Values estimated by a neural network for real and hypothetical materials

Task: estimate the ML-BEEF-vdW, on RPBE's structures result for a (2$\bar{1}$$\bar{1}$2)-oriented RuCo$_{2}$ surface in P$\bar{3}$1m, No. 162.
Answer: BEEF-vdW sulfur adsorption energy E$_{ads}$ -2.15 eV

Task: estimate the ML-r2SCAN result for Sr3Mn3Cu11Si5Bi2 in P31m.
Answer: shear modulus 36.4 GPa

Task: estimate the ML-r²SCAN+rVV10 and HSE06 result for Bi$_{2}$MnS$_{4}$ in C2/m, No. 12.
Answer: clamped-ion dielectric permittivity ε(∞) 9.3

Q: What does ML-r²SCAN with hybrid band edges give for amorphous Hf0.9Ti0.1O2 on monolayer MoTe2 (remark: a learned potential made the glass; this method failed a lab check)?
A: The conduction-band offset ΔE$_{c}$ (Hf$_{0.9}$Ti$_{0.1}$O$_{2}$ relative to MoTe$_{2}$) is 1.37 eV.

Task: estimate the ML-r2SCAN result for amorphous Si32Zr34B34 (remark: a learned potential made the glass; the modulus is about 15% above a fully relaxed glass's).
Answer: tensile modulus 171 GPa

Task: estimate the ML-r2SCAN result for a (0 1 1)-oriented Ca$_{3}$RuO$_{6}$ surface in P2$_{1}$/c, No. 14.
Answer: surface formation energy 1.01 J/m²

Task: estimate the ML-r²SCAN+rVV10 with HSE06 band edges result for CuAu(101) on Ta2O5(111) (B-type pentoxide structure).
Answer: barrier height Φ$_{Bn}$ 1.25 eV

Q: What does ML-r²SCAN+rVV10 with HSE06 band edges give for 1L Sb$_{2}$Te$_{3}$ contacted by Sb(0001) (remark: this method failed a lab check)?
A: The barrier height Φ$_{Bn}$ is -0.22 eV.